{"formula": "Ti6Ca2Sb", "sg": "#189", "xc": "ML-r²SCAN", "rms electron group velocity at EF [×10⁵ m/s]": 1.7}
{"formula": "Ca6Mg2NiF18", "sg": "#2", "xc": "ML-r²SCAN+U shifted to the HSE06 gap", "η_max of an ideal 0.5 μm thick solar cell (direct transitions only) [%]": 0}
{"formula": "Mg4Te3Pt3W2O25", "sg": "#149", "case": "T/K = 300", "xc": "ML-r²SCAN", "median group speed of heat-conducting phonon modes [km s⁻¹]": 2.8}
{"formula": "ZnFeSCl5", "sg": "#1", "xc": "ML-r²SCAN+U and HSE06", "ν of the strongest IR band [cm-1]": 367}
{"formula": "zinc pyrophosphate (Zn2P2O7)", "sg": "#43", "case": "T/K = 300", "xc": "ML-r²SCAN", "lattice contribution to the thermal diffusivity [mm²/s]": 0.8}
{"formula": "CaHf6MgIn6Au10", "sg": "#123", "xc": "ML-r²SCAN", "vl [km s⁻¹]": 3.5}
{"formula": "BaAu2SnSeS3", "sg": "#1", "xc": "ML-HSE06", "sub-bandgap reflectance": 0.18}
{"formula": "Ba2Ag2CoZnF14", "sg": "#2", "xc": "ML-r²SCAN+U", "theoretical density [g/cm³]": 5.3}
{"formula": "CaMoB4", "sg": "#55", "xc": "ML-r²SCAN", "crystal binding energy relative to isolated atoms [eV/atom]": 5.8}
{"formula": "Sc2In2AgO8", "sg": "#40", "xc": "ML-r²SCAN+U", "elastic stiffness C66 [GPa]": 53}
{"formula": "Ba2MnGaO5", "sg": "#46", "xc": "ML-r²SCAN+U and HSE06", "maximum energy harvesting figure of merit [GPa]": 3.8}
{"formula": "LiVO2(OH)2", "sg": "#15", "xc": "ML-r²SCAN+rVV10", "crystal binding energy relative to isolated atoms [eV/atom]": 4.9}
{"formula": "Sr3Au2Ge2", "sg": "#12", "xc": "ML-r²SCAN", "theoretical density [g/cm³]": 6.9}
{"formula": "Sc4MnBiPt2", "sg": "#6", "xc": "ML-r²SCAN", "minimum unscreened plasma energy over polarizations [eV]": 1.4}
{"formula": "C9H8BrNO2Hf", "sg": "#2", "xc": "ML-r²SCAN+SOC", "spin-splitting parameter α of the valence band [eV Å]": 0.000}
{"formula": "Ca2Ga4ZnSb3", "sg": "#115", "xc": "ML-r²SCAN", "reflectance at the dip [%]": 53}